Estimates, from a fitted model

Columns: ML-estimated P-wave velocity [km/s]; ML-estimated enthalpy of formation [eV/atom]
MgEu₂As₂ 3.9, -1.3
HgLa₂NCl₄ 3.5, -2.1
CeMnB4 7.7, -0.64
Cr₁.₁₆Bi₀.₀₅Te₂ 3.4, -0.37
AgAlTe 3.3, -0.26
AgCr₂C 5.6, 0.02
CoTiO 7.2, -1.7
Tl₂.₉₄Ag₀.₀₆SbSe₄ 2.1, -0.29
Al₀.₇Se₀.₃ 5.3, -0.46
Co₁.₁₂Rh₀.₉₈Sb₀.₈₅₅Ge₀.₀₄₅ 5.0, -0.26
Cu₂In₀.₃Ge₀.₇S₃ 5.0, -0.44
Na₂SiSb₂ 3.2, -0.30
Ba0.92Ni4Sb10.39Sn1.61 4.2, -0.31
Mg₁.₇Cd₀.₃Si₀.₄₄Sn₀.₅₅Bi₀.₀₁ (space group No. 225) 5.2, -0.22
RhSiS 6.8, -0.70
Cr₂NS 6.8, -0.71